At the ML-r2SCAN+rVV10 level, melt-quenched amorphous Ge$_{0.56}$Sb$_{0.18}$Se$_{0.26}$ (remark: a learned potential made the glass) shows a ΔE$_{form}$ of 0.0 eV/atom. At the ML-r2SCAN+rVV10 level, melt-quenched amorphous Si$_{0.68}$Sn$_{0.32}$O$_2$ (remark: a learned potential made the glass) shows a ΔE$_{form}$ of -2.5 eV/atom. According to ML-DFT (r2SCAN), Al$_2$O$_3$ with a largely disordered LaPt metal gate, with 7 O/nm² at the interface (remark: a learned potential made the glass) has an unrelaxed work of adhesion of 2.9 J/m^2. According to ML-DFT (r2SCAN), SiO$_2$ with a Lu$_3$Re metal gate (remark: a learned potential made the glass; this method failed a lab check) has a Φ$_m$,eff of 3.2 eV. At the ML-r2SCAN and HSE06 level, LuAl3O6 (P4/nmm) shows an ε$_∞$ of 3.3. At the ML-DFT (r2SCAN) level, melt-quenched amorphous Zr$_{0.94}$Si$_{0.06}$O$_2$ (remark: a learned potential made the glass) shows a static k value of 23. According to ML-HSE06 with spin–orbit coupling, the junction between In$_{0.3125}$Ga$_{0.6875}$As$_{0.6875}$P$_{0.3125}$ and InAlP (In fraction 0.9375) (substrate: InP(001)) (remark: this method failed a lab check) has a CBM of In$_{0.9375}$Al$_{0.0625}$P relative to In$_{0.3125}$Ga$_{0.6875}$As$_{0.6875}$P$_{0.3125}$ of 0.2 eV. According to ML-HSE06 with spin–orbit coupling, the junction between InAlAs (In fraction 0.5) and Cd$_{0.375}$Mg$_{0.625}$S$_{0.3125}$Se$_{0.6875}$ (substrate: InAs(001)) (remark: this method failed a lab check) has a CBM of Cd$_{0.375}$Mg$_{0.625}$S$_{0.3125}$Se$_{0.6875}$ relative to In$_{0.5}$Al$_{0.5}$As of 0.2 eV. According to ML-r2SCAN+rVV10 with HSE06 band edges, GaAs(111)A grown on InGaSb$_2$(001) [zincblende (100)] has a VBM of GaAs relative to InGaSb$_2$ of -0.4 eV. At the ML model of the study of adsorption in HSE06 (starting from r2SCAN's structures) level, the trigonal BaLa$_5$Cr$_5$TiO$_{18}$ (02$\bar{2}$1) surface (P3, No. 143) shows an adsorption energy E$_{ads}$ of H$_2$O calculated with the HSE06 hybrid functional of -1.1 eV. According to ML-r2SCAN+U, triclinic Cu$_6$RuO$_8$ (P$\bar{1}$, No. 2) has a formation energy per atom of -0.8 eV/atom. According to ML-hybrid DFT (HSE06), monoclinic ScAl$_4$WO$_6$ (C2/m, No. 12) has an estimated VBM–CBM gap of 0.7 eV.